Surrogate-model predictions

compound; theory; remark; result
body-centered cubic Na(100) grown on tetragonal SrS2(112); ML-estimated r2SCAN+rVV10; this method failed a lab check: work of separation; work of interfacial separation 1.41 J m-2
Sr(001) on MgTiO3(0001); ML-estimated r2SCAN+rVV10; this method failed a lab check: a work of adhesion's change between two substrates; work of separation (WoS) 1.41 J m-2
trigonal Ta2C(0001) grown on tetragonal Mo2B(101); ML-estimated r2SCAN+rVV10; -; work of interfacial separation 5.67 J m-2
polar orthorhombic ZrO2(110) grown on TiO2(101) (I41/amd); ML-estimated r2SCAN+rVV10; -; work of interfacial separation 1.85 J m-2
R-3c Ni3C(11-23) on F-43m GaN(110); ML-estimated r2SCAN+rVV10; this method failed a lab check: work of separation; work of interfacial separation 2.74 J m-2
cubic NiAl(111) grown on tetragonal Sr4P2O(001); ML-estimated r2SCAN+rVV10; this method failed a lab check: work of separation; work of interfacial separation 1.8 J m-2
cubic NiAl(110) grown on ilmenite-type CaSnO3(01-12); ML-estimated r2SCAN+rVV10; this method failed a lab check: work of separation; work of interfacial separation 1.37 J m-2
Sb(0001) on B-ended MgB2(10−14); ML-estimated r2SCAN+rVV10; this method has passed no lab check, and failed one on pairs that react; work of separation (WoS) 0.57 J m-2